Estimates for ideal, clean interfaces

When Pbca HfO2(011) on Pcca BiGaO3(001) is calculated with surrogate r2SCAN+rVV10, the work of separation is 1.66 J/m². We ran surrogate r2SCAN+rVV10 on rhodium (100) (Fm-3m)/potassium magnesium hydride (100) (Pm-3m) (remark: this method failed a lab check: work of separation) and found that its work of separation is 1.15 J/m². When P4/mmm CuAu(101) on P4/mmm K2PdCl4(201) is calculated with surrogate r2SCAN+rVV10 (remark: this method failed a lab check: work of separation), the work of separation is 0.48 J/m². We ran surrogate r2SCAN+rVV10 on I-42m V3S(110) on C2/m HgCdO2(100) (remark: this method failed a lab check: work of separation) and found that its work of separation is 2.87 J/m².